Estimates from a network trained on simulations (not calculations):

[ML-r2SCAN+rVV10 with HSE06 band edges] orthorhombic RaAl2S4 [Cccm, no. 66], Mn incorporated on the Al sublattice (MnAl) (remark: further charges may be stable): transition level above valence band (+1/0) = 0.89 eV
[ML-HSE] SbInS3 [Pnma], Au on Sb's site (remark: further charges may be stable): transition level above valence band (+1/0) = 0.48 eV
[ML-DD-RSH-CAM] cubic Gd2Mo3O12 [P213, no. 198], C incorporated on the O sublattice (CO) (remark: further charges may be stable): transition level above valence band (+1/0) = 5.18 eV
[ML-r2SCAN with HSE06 band edges] SrAl2O4 [Pnma], interstitial Sr (remark: further charges may be stable): transition level above valence band (+1/0) = 5.29 eV
[ML-HSE] monoclinic As2SeS2 [P21/c, no. 14], Cu incorporated on the As sublattice (CuAs) (remark: further charges may be stable): transition level above valence band (+1/0) = 0.14 eV
[ML-r2SCAN+rVV10 with HSE06 band edges] tetragonal Y3AlTe6 [I41/amd, no. 141], Y self-interstitial (Y_i) (remark: further charges may be stable): transition level above valence band (+1/0) = 1.21 eV
[ML-HSE] BiRhS [P213], Br on S's site (remark: further charges may be stable): transition level above valence band (+1/0) = 0.90 eV
[ML-HSE] monoclinic CaBi2O4 [C2/m, no. 12], Eu incorporated on the Ca sublattice (EuCa) (remark: further charges may be stable): transition level above valence band (+1/0) = 2.43 eV
[ML-r2SCAN with HSE06 band edges] orthorhombic Co2HgGeS4 [Pmn21, no. 31], vanadium incorporated on the Co sublattice (remark: further charges may be stable): transition level above valence band (+1/0) = 1.42 eV
[ML-HSE] La3Mo4O16F [P-1], interstitial H (remark: further charges may be stable): transition level above valence band (+1/0) = 3.88 eV
[ML-DD-RSH-CAM] Zn3In2Se6 [R3], In on Zn's site (remark: further charges may be stable): transition level above valence band (+1/0) = 2.30 eV
[ML-HSE] Ti(SeO3)2 [P21/c], Nb on Ti's site (remark: further charges may be stable): transition level above valence band (+1/0) = 3.39 eV
[ML-HSE] SnTeO4 [P3121], interstitial Te (remark: further charges may be stable): transition level above valence band (+1/0) = 2.50 eV
[ML-HSE] tetragonal Ba3Sn2 [P43212, no. 96], N incorporated on the Sn sublattice (NSn) (remark: further charges may be stable): transition level above valence band (+1/0) = 0.44 eV
[ML-DD-RSH-CAM] orthorhombic Ba6Al2GaN7 [Pnma, no. 62], Al antisite on the Ba site (AlBa) (remark: further charges may be stable): transition level above valence band (+1/0) = 2.28 eV
[ML-HSE] hexagonal AlN [P63mc, no. 186], Al antisite on the N site (AlN) (remark: further charges may be stable): transition level above valence band (+1/0) = 3.66 eV
[ML-HSE] NiGe(PO4)2 [C2/m], interstitial O (remark: further charges may be stable): transition level above valence band (+1/0) = 1.31 eV
[ML-r2SCAN with HSE06 band edges] orthorhombic YMoB4 [Pbam, no. 55], B-site vacancy (VB) (remark: further charges may be stable): transition level above valence band (+1/0) = 0.25 eV
[ML-HSE] hexagonal Pb2Be4O7 [P63mc, no. 186], Pb self-interstitial (Pb_i) (remark: further charges may be stable): transition level above valence band (+1/0) = 2.83 eV
[ML-r2SCAN with HSE06 band edges] orthorhombic SrGeS3 [Pnma, no. 62], Ge self-interstitial (Ge_i) (remark: further charges may be stable): transition level above valence band (+1/0) = 1.44 eV
[ML-HSE] kesterite Ag2ZnSiSe4, Sb incorporated on the Si sublattice (SbSi) (remark: further charges may be stable): transition level above valence band (+1/0) = 1.16 eV
[ML-DD-RSH-CAM] monoclinic As2O5 [P21/m, no. 11], O self-interstitial (O_i) (remark: further charges may be stable): transition level above valence band (+1/0) = 3.17 eV
[ML-r2SCAN with HSE06 band edges] PbTiO3 [P4mm], Li on Pb's site (remark: further charges may be stable): transition level above valence band (+1/0) = 0.07 eV
[ML-HSE] rhombohedral Bi2Se3 [R-3m, no. 166], F incorporated on the Se sublattice (FSe) (remark: further charges may be stable): transition level above valence band (+1/0) = 0.80 eV